Values estimated by a neural network for possibly hypothetical materials (not simulated directly).

Compound  Space group  Case  Theory  E_form [eV]
C3O8Sc10  P-1, #2  neutral O vacancy defect (VO), in the oxygen-rich limit  ML-r²SCANh  6.59
CoCs3O3  Cmcm, #63  neutral Cs vacancy defect (VCs), in the cesium-rich limit  ML-r²SCAN  2.44
AgAs8Cu4Ni3Sr4  C2/m, #12  neutral As vacancy defect (VAs), in the arsenic-rich limit  ML-r²SCAN+rVV10  1.54
Ge2P2S6  P2_1/c, #14  neutral S vacancy defect (VS), in the sulfur-rich limit  ML-r²SCAN+rVV10  1.07
CoMg2S4  Fd-3m, #227  neutral Co vacancy defect (VCo), in the cobalt-rich limit  ML-r²SCAN  2.87
MgPt6Y5  Fd-3m, #227  neutral Pt vacancy defect (VPt), in the platinum-rich limit  ML-r²SCAN  1.67
Co13Fe4Nd2  R3m, #160  neutral Co vacancy defect (VCo), in the cobalt-rich limit  ML-r²SCAN  1.27
BaIrO4  P21  neutral O vacancy, O-rich  ML-r²SCAN  1.20
CKO2S7TiY3  P-1, #2  neutral C vacancy defect (VC), in the carbon-rich limit  ML-r²SCAN  1.57
N3Nb2Sc2  C2/m, #12  neutral N vacancy defect (VN), in the nitrogen-rich limit  ML-r²SCAN  3.95
As4Ga3HgLaS  P3, #143  neutral S vacancy defect (VS), in the sulfur-rich limit  ML-r²SCAN  2.70
Gd10Mn18O35Sn6  P-1, #2  neutral Mn vacancy defect (VMn), in the manganese-rich limit  ML-r²SCAN+U  0.90
Ca2GeO6Ti  P4/mmm, #123  neutral O vacancy defect (VO), in the oxygen-rich limit  ML-r²SCAN  4.09
N2NbSc  P4/mmm, #123  neutral N vacancy defect (VN), in the nitrogen-rich limit  ML-r²SCAN  2.63
Gd2W2O9  Pbcn  neutral O vacancy, O-rich  ML-r²SCAN  5.03
As3C4La2Nb6  P6_3/mmc, #194  neutral C vacancy defect (VC), in the carbon-rich limit  ML-r²SCAN  1.76
In2O6SnSr  R-3, #148  neutral In vacancy defect (VIn), in the indium-rich limit  ML-r²SCAN  8.97
HgLi7O28Ru8  R-3m, #166  neutral O vacancy defect (VO), in the oxygen-rich limit  ML-r²SCAN  -0.01
MnNbS4  P2/m, #10  neutral Nb vacancy defect (VNb), in the niobium-rich limit  ML-r²SCAN+rVV10  5.04
CuFe2MgTe4  C2, #5  neutral Cu vacancy defect (VCu), in the copper-rich limit  ML-r²SCAN  0.50
AuBa3Ir  R3, #146  neutral Ba vacancy defect (VBa), in the barium-rich limit  ML-r²SCAN  1.76
AsIn4Sb5Zn2  I-42d, #122  neutral Zn vacancy defect (VZn), in the zinc-rich limit  ML-r²SCAN+rVV10  1.52
Y3O2N  P-3m1  neutral N vacancy, N-rich  ML-r²SCAN  4.46
Al5Ti6V  P2/m, #10  neutral Ti vacancy defect (Va_Ti), in the titanium-rich limit  ML-r²SCAN  1.73
As5FSr8  I-4, #82  neutral Sr vacancy defect (VSr), in the strontium-rich limit  ML-r²SCAN+rVV10  3.65
InMg2O6Ti  Iba2, #45  neutral O vacancy defect (VO), in the oxygen-rich limit  ML-r²SCAN  -0.34
double perovskite Ba2LuO6Ta  -  neutral O vacancy defect (VO), in the oxygen-rich limit  ML-r²SCAN  7.12
TiGa16  Cmcm  neutral Ti vacancy, Ti-rich  ML-r²SCAN  1.95
AlGa2Ta  P4/mmm, #123  neutral Ta vacancy defect (VTa), in the tantalum-rich limit  ML-r²SCAN  0.01
CoNi6Cu  P4/mmm  neutral Ni vacancy, Ni-rich  ML-r²SCAN  1.53
ZnZr4N2S  P-6m2  neutral N vacancy, N-rich  ML-r²SCAN  4.05
CuPdPtZn  F-43m, #216  neutral Pt vacancy defect (VPt), in the platinum-rich limit  ML-r²SCAN  1.52